Approximate values from a learned model for real and hypothetical materials

When Fe vacancy (v_{Fe}) diffusion in FeK2GeO4 [P1, no. 1] (ion charge: 1, path: the easiest) is calculated with ML-HSE06 on a learned potential's paths, the migration energy ΔE_m is 1.05 eV.

We ran ML-HSE06 on a learned potential's paths on O migration by the vacancy mechanism in TiPtO4 [R3] (charge: -2, path: the easiest) and found that its migration energy ΔE_m is 1.31 eV.

We ran ML-HSE06 on a learned potential's paths on Ge vacancy (v_{Ge}) diffusion in GeDy2Te4 [R-3m, no. 166] (ion charge: 2, path: the easiest) and found that its migration energy ΔE_m is 1.46 eV.

We ran ML-HSE06 on a learned potential's paths on Li vacancy (v_{Li}) diffusion in Al9NbLi12Sb2O24 [P4/mmm, no. 123] (ion charge: 2, path: the easiest) and found that its migration energy ΔE_m is 0.92 eV.

We ran ML-r2SCAN on a learned potential's paths on N vacancy (v_{N}) diffusion in MoY2N3 [Cmcm, no. 63] (ion charge: -3, path: the easiest) and found that its migration energy ΔE_m is 1.99 eV.

We ran ML-r2SCAN on a learned potential's paths on N vacancy (v_{N}) diffusion in Mo4N5 [R-3m, no. 166] (path: the easiest) and found that its migration energy ΔE_m is 2.77 eV.

We ran ML-r2SCAN on a learned potential's paths on Sr interstitial migration in CuBiSrTe3 [P2_1/m, no. 11] (ion charge: 2, path: the easiest) and found that its migration energy ΔE_m is 0.78 eV.

When S vacancy (v_{S}) diffusion in HfNpSr2S6 [P2_1/c, no. 14] (ion charge: -2, path: the easiest) is calculated with ML-HSE06 on a learned potential's paths, the migration energy ΔE_m is 1.05 eV.

When O interstitial migration in Sc2O3 [R-3c, no. 167] (path: the easiest) is calculated with ML-HSE06 on a learned potential's paths, the migration energy ΔE_m is 1.19 eV.

We ran ML-HSE06 on a learned potential's paths on Ra migration by the vacancy mechanism in Ra3CaZr4O12 [I4mm] (charge: 2, path: the easiest) and found that its migration energy ΔE_m is 3.79 eV.

When Si interstitial migration in GaSc2Si2 [P4/mbm, no. 127] (path: the easiest) is calculated with ML-r2SCAN on a learned potential's paths, the migration energy ΔE_m is 0.50 eV.

When Bi vacancy (v_{Bi}) diffusion in Bi3Sm5 [P6_3/mcm, no. 193] (path: the easiest) is calculated with ML-r2SCAN on a learned potential's paths, the migration energy ΔE_m is 1.74 eV.

When Rh interstitial migration in AlZnRh4Fe2 [P4/mmm, no. 123] (path: the easiest) is calculated with ML-r2SCAN on a learned potential's paths, the migration energy ΔE_m is 0.28 eV.

When S interstitial migration in Ni2SeS [I-42d, no. 122] (path: the easiest) is calculated with ML-r2SCAN on a learned potential's paths, the migration energy ΔE_m is 0.52 eV.

We ran ML-HSE06 on a learned potential's paths on Ni vacancy (v_{Ni}) diffusion in Ni2TeO3Br2 [Pccn, no. 56] (ion charge: 2, path: the easiest) and found that its migration energy ΔE_m is 1.05 eV.

When Nb interstitial migration in Zn3Nb3C [Fd-3m, no. 227] (path: the easiest) is calculated with ML-r2SCAN on a learned potential's paths, the migration energy ΔE_m is 0.90 eV.

When O vacancy (v_{O}) diffusion in Ba4B8TeO19 [Cc, no. 9] (ion charge: -2, path: the easiest) is calculated with ML-r2SCAN+U on a learned potential's paths, the migration energy ΔE_m is 0.99 eV.

We ran ML-r2SCAN on a learned potential's paths on Ge vacancy (v_{Ge}) diffusion in LaGeSi [I-4m2, no. 119] (path: the easiest) and found that its migration energy ΔE_m is 0.42 eV.

We ran ML-r2SCAN+U on a learned potential's paths on Ba migration by the vacancy mechanism in Ba2Ti6O13 [C2/m] (charge: 2, path: the easiest) and found that its migration energy ΔE_m is 3.24 eV.

When Mo vacancy (v_{Mo}) diffusion in Mo9Ta5Zr [Imma, no. 74] (path: the easiest) is calculated with ML-r2SCAN on a learned potential's paths, the migration energy ΔE_m is 1.92 eV.

We ran ML-r2SCAN+U on a learned potential's paths on Al migration by the interstitial mechanism in AlMoO4 [C2/m] (charge: 3, path: the easiest) and found that its migration energy ΔE_m is 0.56 eV.

When Cd migration by the interstitial mechanism in CdHPO3 [R-3] (charge: 2, path: the easiest) is calculated with ML-r2SCAN on a learned potential's paths, the migration energy ΔE_m is 0.57 eV.

When Y interstitial migration in Y4NCl6 [Pbam, no. 55] (path: the easiest) is calculated with ML-r2SCAN+rVV10 on a learned potential's paths, the migration energy ΔE_m is 1.58 eV.

When Ca interstitial migration in HgCaP2O7 [P-1, no. 2] (ion charge: 2, path: the easiest) is calculated with ML-r2SCAN on a learned potential's paths, the migration energy ΔE_m is 0.70 eV.